(001) orthorhombic Ta3O7F surface (Pmmn) | ML-DFT-r2SCAN | surface energy 0.82 J/m²